Read every value below as a machine-learned estimate of what the stated method would give, not as a calculation or measurement. Some random noise has been added.

[surrogate HSE06] The pair binding energy (neutral defects, > 0 is attractive) for the La–Nb complex (La(B)–Nb(B)) in zincblende BN is 0.5 eV.
Note on the magnesium-iron pair (MgSi–FeSi) in zinc blende Si$_{0.5}$Ge$_{0.5}$ (F-43m, an ordered alloy): complex binding energy (positive means attraction) for neutral pair from neutral constituents with surrogate HSE06 is 0.9 eV.
This section concerns one Be atom in place of a host Si atom sitting between the NbGe$_{2}$ film and the Si(111) surface (remark: an idealized interface), whose dopant segregation energy (positive if the dopant prefers the semiconductor interior to every interface site) in surrogate r²SCAN is -1.2 eV.
For reference, the surrogate r²SCAN energy of segregation (dopant at the optimal interface site minus dopant in the semiconductor) for a single Mg atom replacing Ge located at the Ge(111)/Cr$_{3}$Ge boundary (remark: an idealized interface) is about -1.65 eV.
Here the cumulative binding energy for the dopant-decorated vacancy PGaV in Si-I (remark: all defects neutral) is given by surrogate HSE06 as 2.9 eV.
Turning to Si on Al's site next to interstitial Sc in rhombohedral LaAlO3 (R-3c), the surrogate HSE06 pairing energy (energy cost of separating the pair) for neutral defects amounts to 0.0 eV.
Surrogate HSE06 neutral complex binding energy for a complex of Ag on the W sublattice and one Sc atom in place of a host W atom at nearest-neighbour separation in monolayer WS$_{2}$: 1.16 eV.
